Surrogate-model predictions

## film of Si2N2O(110) [Cmc2_1] on Ca2Sn(001) [Pnma]
ML-predicted r2SCAN+rVV10 results
work of separation: 1.62 J/m²

## film of Cr5B3(001) [I4/mcm] on ZrSe3(001) [P2_1/m]
ML-predicted r2SCAN+rVV10 results
remark: this method failed a lab check: work of separation
work of separation: 3.32 J/m²

## film of RhTe(10-10) [P6_3/mmc] on Ba2ZnN2(001) [I4/mmm]
ML-predicted r2SCAN+rVV10 results
remark: this method failed a lab check: work of separation
work of separation: 0.74 J/m²

## film of Ni2Ge(100) [Pnma] on MgAu(100) [Pm-3m]
ML-predicted r2SCAN+rVV10 results
work of separation: 2.47 J/m²

## film of MoO2(100) [P4_2/mnm] on SrCaSn(100) [Pnma]
ML-predicted r2SCAN+rVV10 results
remark: this method failed a lab check: work of separation
work of separation: 1.73 J/m²

## film of LiGa(100) [Fd-3m] on Cs(110) [Im-3m]
ML-predicted r2SCAN+rVV10 results
work of separation: 0.6 J/m²

## Fm-3m Ir2P(100) on Pm-3m HfIr3(111)
ML-predicted r2SCAN+rVV10 results
work of separation: 5.33 J/m²

## film of Tl(0001) [P6_3/mmc] on C(0001) [P6_3/mmc]
ML-predicted r2SCAN+rVV10 results
work of separation: 0.42 J/m²

## film of Nb2C(201) [Pnma] on VB(010) [Cmcm]
ML-predicted r2SCAN+rVV10 results
work of separation: 5.79 J/m²

## film of Pa(101) [I4/mmm] on Ag(111) [Fm-3m]
ML-predicted r2SCAN+rVV10 results
work of separation: 2.6 J/m²

## film of Zr5Si3(10-10) [P6_3/mcm] on NbPd3(001) [I4/mmm]
ML-predicted r2SCAN+rVV10 results
work of separation: 4.68 J/m²

## Ir(111)/Zr-ended orthorhombic perovskite-type SrZrO3(101) interface
ML-predicted r2SCAN+rVV10 results
remark: this method failed a lab check: a work of adhesion's change between two substrates
work of separation: 1.48 J/m²

## film of RbLuSe2(11-20) [R-3m] on GaS(0001) [P6_3/mmc]
ML-predicted r2SCAN+rVV10 results
work of separation: 0.25 J/m²

## film of NbB(111) [Cmcm] on TaIrTe4(001) [Pmn2_1]
ML-predicted r2SCAN+rVV10 results
work of separation: 1.21 J/m²

## film of Al(110) [Fm-3m] on Rh(111) [Fm-3m]
ML-predicted r2SCAN+rVV10 results
work of separation: 4.58 J/m²

## film of NiMnSb(111) [F-43m] on Nb3Se4(10-10) [P6_3/m]
ML-predicted r2SCAN+rVV10 results
work of separation: 1.76 J/m²

## Mo(110)/B-ended rhenium diboride-type ReB2(0001) interface
ML-predicted r2SCAN+rVV10 results
remark: this method has passed no lab check, and failed one on pairs that react
work of separation: 4.78 J/m²

## I4/mmm In(101) on P63/mmc Ti3Al(10-10)
ML-predicted r2SCAN+rVV10 results
work of separation: 2.66 J/m²

## film of Ag(111) [Fm-3m] on SrCl2(110) [Fm-3m]
ML-predicted r2SCAN+rVV10 results
remark: this method failed a lab check: work of separation
work of separation: 0.47 J/m²

## film of Ca2AsI(0001) [R-3m] on Cs2HgO2(001) [I4/mmm]
ML-predicted r2SCAN+rVV10 results
work of separation: 0.16 J/m²

## film of TaO2(110) [P4_2/mnm] on K(110) [Im-3m]
ML-predicted r2SCAN+rVV10 results
work of separation: 0.92 J/m²

## film of Zr5Ge3(10-10) [P6_3/mcm] on Co2FeSi(110) [Fm-3m]
ML-predicted r2SCAN+rVV10 results
work of separation: 3.9 J/m²

## film of ZrPtGe(100) [Pnma] on ScPd3(110) [Pm-3m]
ML-predicted r2SCAN+rVV10 results
work of separation: 3.9 J/m²

## I4/mcm Ni2B(101) on Immm Sr2PdO3(001)
ML-predicted r2SCAN+rVV10 results
remark: this method failed a lab check: work of separation
work of separation: 1.42 J/m²